Rough figures, taken from calculations and perturbed at random

approximate HSE06 hybrid DFT run on monoclinic HfO2 (space group P21/c), Ba on Hf's site next to Sr on Hf's site (remark: the host may rearrange around Ba_Hf–Sr_Hf(0); the host may rearrange around Ba_Hf(+1); a lower state of Ba_Hf(+1) may be missing; the host may rearrange around Sr_Hf(+2)) finished: pair binding energy for Fermi level at the host's own trapped hole's level (positive if bound) = 0.23 eV
approximate HSE06 hybrid DFT run on 4H-silicon carbide, Be on the Si site next to an O interstitial (remark: Be_Si–O_i can rearrange into a lower defect) finished: pair binding energy for Fermi level at the conduction band minimum (positive if bound) = -0.53 eV